Estimates, from a fitted model

# ML-estimated band gap [electron volts]; ML-estimated static relative permittivity; ML-estimated Debye temperature [kelvins]
Er3S(ClO2)3 is 5.9 9.8 292
Sm12AsO20 is 4.8 18.5 396
NaYbP2Pt0.36Te5.64 is 0.57 17.5 146
RbGdCdSe3 is 2.7 12.0 173
GaBS3 is 3.2 8.5 324
Na6Zn3FeBi2S10 is 1.5 16.2 247
K2TiTeS6 is 1.7 14.5 235
Li2V3O8 is 1.2 11.2 447
BaLi2CaAs2 is 1.5 18.7 309
WSe1.5Te0.5 is 1.4 13.3 214
Te4Ge0.83PbBi1.17 is 0.21 302 155
K3TmP2O8 is 7.5 8.8 401
Sr2Mn0.98Pd0.02Ge2S6O is 3.1 9.4 269
La0.392Mn0.588FeO3 is 1.3 23.0 488
Rb2Y2Zn3Be2Se9 is 2.6 10.8 219
Ba3La2P4Se16 is 2.3 11.8 189
Rb2SnTe3 is 1.3 8.6 120
CdCsLaO0.05Te2.95 is 2.0 11.6 130
CdYLiSe3 is 2.4 12.8 221
KAgS5 is 2.3 8.7 195
Y2S4Hg is 2.0 15.2 229
copper(I) fluoride is 2.6 7.8 233
Zr1.86CuS2.8O1.2 is 1.5 22.3 321
MgB3 is 1.5 18.4 995